{"formula": "niobium lanthanum hafnium oxide glass (La/(Nb+La+Hf) = 0.36, Hf/(Nb+La+Hf) = 0.13)", "xc": "ML-r2SCAN", "remark": "a learned potential made the glass", "total dielectric constant (electronic + ionic)": 22.4}
{"formula": "tin zirconium silicon hafnium oxide glass (Sn0.41Zr0.25Si0.18Hf0.16O2)", "xc": "ML-r2SCAN", "remark": "a learned potential made the glass", "total dielectric constant (electronic + ionic)": 14.6}
{"formula": "zinc aluminum phosphorus oxide glass (Al/(Zn+Al+P) = 0.39, P/(Zn+Al+P) = 0.13)", "xc": "ML-r2SCAN", "remark": "a learned potential made the glass", "total dielectric constant (electronic + ionic)": 9.2}
{"formula": "scandium lutetium aluminum oxide glass (Sc0.63Lu0.19Al0.18O1.5)", "xc": "ML-r2SCAN", "remark": "a learned potential made the glass", "total dielectric constant (electronic + ionic)": 16.8}
{"formula": "amorphous Cr80K20 oxynitride with 93% N", "xc": "ML-r2SCAN", "remark": "a learned potential made the glass", "total dielectric constant (electronic + ionic)": 14.6}
{"formula": "amorphous Al35La25Zr22Ti18 oxide", "xc": "ML-r2SCAN", "remark": "a learned potential made the glass", "total dielectric constant (electronic + ionic)": 18.9}
{"formula": "ScSiON glass (22.1 at.% Sc, 18.8 at.% Si, 36.1 at.% O and 23.1 at.% N)", "xc": "ML-r2SCAN", "remark": "a learned potential made the glass", "total dielectric constant (electronic + ionic)": 14.2}
{"formula": "zirconium calcium oxide glass (Zr0.83Ca0.17O1.83)", "xc": "ML-r2SCAN", "remark": "a learned potential made the glass", "total dielectric constant (electronic + ionic)": 22.0}
{"formula": "amorphous Ga32Si15Se53", "xc": "ML-r2SCAN", "remark": "a learned potential made the glass", "total dielectric constant (electronic + ionic)": 11.3}
{"formula": "aluminum silicon calcium oxide glass (Si/(Al+Si+Ca) = 0.29, Ca/(Al+Si+Ca) = 0.26)", "xc": "ML-r2SCAN", "remark": "a learned potential made the glass", "total dielectric constant (electronic + ionic)": 8.0}
{"formula": "amorphous As72Hf18Bi10 oxynitride with 93% N", "xc": "ML-r2SCAN", "remark": "a learned potential made the glass", "total dielectric constant (electronic + ionic)": 17.3}
{"formula": "gallium zirconium niobium oxide glass (Zr/(Ga+Zr+Nb) = 0.4, Nb/(Ga+Zr+Nb) = 0.06)", "xc": "ML-r2SCAN", "remark": "a learned potential made the glass", "total dielectric constant (electronic + ionic)": 16.7}
{"formula": "silicon sodium hafnium oxide glass (Na/(Si+Na+Hf) = 0.17, Hf/(Si+Na+Hf) = 0.12)", "xc": "ML-r2SCAN", "remark": "a learned potential made the glass", "total dielectric constant (electronic + ionic)": 5.74}
{"formula": "boron phosphorus strontium oxide glass (P/(B+P+Sr) = 0.3, Sr/(B+P+Sr) = 0.29)", "xc": "ML-r2SCAN", "remark": "a learned potential made the glass", "total dielectric constant (electronic + ionic)": 6.78}
{"formula": "zirconium aluminum barium oxide glass (Al/(Zr+Al+Ba) = 0.42, Ba/(Zr+Al+Ba) = 0.04)", "xc": "ML-r2SCAN", "remark": "a learned potential made the glass", "total dielectric constant (electronic + ionic)": 16.8}
{"formula": "yttrium silicon oxide glass (Si/(Y+Si) = 0.47)", "xc": "ML-r2SCAN", "remark": "a learned potential made the glass", "total dielectric constant (electronic + ionic)": 11.3}
{"formula": "amorphous Ge28Sb67S5", "xc": "ML-r2SCAN", "remark": "a learned potential made the glass", "total dielectric constant (electronic + ionic)": 35.8}
{"formula": "amorphous Si54Co33Al13 oxide", "xc": "ML-r2SCAN", "remark": "a learned potential made the glass", "total dielectric constant (electronic + ionic)": 5.94}
{"formula": "Se-Ge-Te-As glass (30 at.% Ge, 17 at.% Te and 13 at.% As, balance Se)", "xc": "ML-r2SCAN", "remark": "a learned potential made the glass", "total dielectric constant (electronic + ionic)": 13.7}
{"formula": "SiCaON glass (28.4 at.% Si, 9 at.% Ca, 56.4 at.% O and 6.3 at.% N)", "xc": "ML-r2SCAN", "remark": "a learned potential made the glass", "total dielectric constant (electronic + ionic)": 6.61}
{"formula": "HfSiYON glass (29.2 at.% Hf, 4.9 at.% Si, 3.4 at.% Y, 41.3 at.% O and 21.3 at.% N)", "xc": "ML-r2SCAN", "remark": "a learned potential made the glass", "total dielectric constant (electronic + ionic)": 20.4}
{"formula": "amorphous Y20As35Te45", "xc": "ML-r2SCAN", "remark": "a learned potential made the glass", "total dielectric constant (electronic + ionic)": 22.1}
{"formula": "amorphous S59Ba35W6 oxide", "xc": "ML-r2SCAN", "remark": "a learned potential made the glass", "total dielectric constant (electronic + ionic)": 8.7}
{"formula": "hafnium lanthanum calcium oxide glass (La/(Hf+La+Ca) = 0.23, Ca/(Hf+La+Ca) = 0.15)", "xc": "ML-r2SCAN", "remark": "a learned potential made the glass", "total dielectric constant (electronic + ionic)": 19.5}
{"formula": "Sb-Te-Se-In glass (19 at.% Te, 17 at.% Se and 15 at.% In, balance Sb)", "xc": "ML-r2SCAN", "remark": "a learned potential made the glass", "total dielectric constant (electronic + ionic)": 41.1}
{"formula": "tellurium niobium lanthanum oxide glass (Nb/(Te+Nb+La) = 0.31, La/(Te+Nb+La) = 0.05)", "xc": "ML-r2SCAN", "remark": "a learned potential made the glass", "total dielectric constant (electronic + ionic)": 25.1}
{"formula": "TiON glass (36.3 at.% Ti, 45.9 at.% O and 17.8 at.% N)", "xc": "ML-r2SCAN", "remark": "a learned potential made the glass", "total dielectric constant (electronic + ionic)": 35.9}
{"formula": "amorphous Ti40Zr31Hf21Lu8 oxide", "xc": "ML-r2SCAN", "remark": "a learned potential made the glass", "total dielectric constant (electronic + ionic)": 23.5}
{"formula": "amorphous Hf57Al43 oxynitride with 15% N", "xc": "ML-r2SCAN", "remark": "a learned potential made the glass", "total dielectric constant (electronic + ionic)": 16.0}
{"formula": "NbSiON glass (28.1 at.% Nb, 2.4 at.% Si, 58.4 at.% O and 11.1 at.% N)", "xc": "ML-r2SCAN", "remark": "a learned potential made the glass", "total dielectric constant (electronic + ionic)": 24.6}
{"formula": "S-As glass (19 at.% As, balance S)", "xc": "ML-r2SCAN", "remark": "a learned potential made the glass", "total dielectric constant (electronic + ionic)": 6.09}
{"formula": "indium aluminum silicon oxide glass (Al/(In+Al+Si) = 0.21, Si/(In+Al+Si) = 0.16)", "xc": "ML-r2SCAN", "remark": "a learned potential made the glass", "total dielectric constant (electronic + ionic)": 12.4}